Calculated results with some random noise added

monoclinic HfO2, first-neighbour pair formed by an interstitial H atom and In substituting for Hf
functional: approximate HSE06
transition level above valence band (+1/0): 0.16 eV

wurtzite GaN (P63mc), complex of carbon at a nitrogen site and zinc replacing a gallium atom
functional: approximate HSE06
transition level above valence band (-1/-2): 2.19 eV

AlAs (F-43m), +2 state of Sn on interstitial sites, zinc-blende
functional: approximate HSE06
migration barrier (in all three dimensions): 0.82 eV

monoclinic ZrO2, C in place of one O atom paired with Ge on the Zr site
functional: approximate HSE06
+4/+2 level, VBM-referenced: 1.82 eV

cubic Y2O3 (Ia-3), V_Y defect adjacent to Hf substituting for Y
functional: approximate HSE06
fixed-charge binding energy (q = -2): 0.92 eV

wurtzite AlN, nearest-neighbor pair of Ge in place of one Al atom and Ca at an Al site
functional: approximate HSE06
binding energy associated with Ca_Al(-1) + Ge_Al(-1) → Ca_Al–Ge_Al(-2): -0.22 eV

zinc-blende GaSb, single Ga atom replacing Sb directly beside Ga on the Sb sublattice
functional: approximate HSE06
remark: at or just beyond a band edge in HSE06
-3/-4 thermodynamic level below the CBM: -0.38 eV

GaP, Ta on interstitial sites [+2], zinc-blende, unpaired electrons: 3
functional: approximate r2SCAN
remark: If the spin changes on the way, to 1 unpaired electrons, the barrier in r2SCAN could be as low as 1.89 eV; If the spin changes on the way, to 1 unpaired electrons, the barrier in HSE06 could be as low as 2.06 eV
migration enthalpy (in all three dimensions): 2.06 eV

alpha-quartz SiO2, complex of C on the Si site and a Cu atom at an interstitial site
functional: approximate HSE06
remark: C_Si–Cu_i can rearrange into a lower defect
binding energy with pair and constituents neutral: 1.91 eV

ZnO (P63mc), migration of interstitial Li, wurtzite, charge +1
functional: approximate r2SCAN
energy barrier for diffusion (excluding formation) (along [0 0 1]): 1.34 eV

anatase TiO2, first-neighbour pair formed by a single N atom replacing O and substitutional N on the O site
functional: approximate HSE06
remark: N_O–N_O(+8) has rearranged away from the named sites; N_O–N_O(+8) may not be converged; the host may rearrange around N_O(+7); N_O(+7) may not be converged; a level of N_O–N_O may be missing
complex binding energy with E_F at the host's own trapped hole's level: -6.93 eV

CuAu-type InGaAs2, complex of Sn in place of one In atom and an As vacancy, an ordered alloy
functional: approximate HSE06
binding energy (positive if they attract) (Fermi level at the conduction band's bottom): 0.33 eV

3C-SiC, nitrogen in place of one carbon atom paired with a vacant silicon site
functional: approximate HSE06
remark: v_Si can rearrange into a lower defect
binding energy (positive if they attract) (Fermi level at mid-gap): 1.5 eV

β-Ga2O3, S substituting for O and S at a site normally held by O side by side
functional: approximate HSE06
remark: S_O–S_O(+4) may not be converged; the host may rearrange around S_O–S_O(+4)
transition level for +4/+2 relative to the VBM: 1.11 eV

zinc-blende ZnSe, N_Se-V_Zn complex
functional: approximate HSE06
remark: N_Se–v_Zn can rearrange into a lower defect
location of ε(-2/-3) above the valence band edge: 2.42 eV

zinc-blende GaAs, Se-on-As substitution and Cu at a site normally held by Ga on neighbouring sites
functional: approximate HSE06
binding energy (positive if they attract) (between neutral defects): 1.8 eV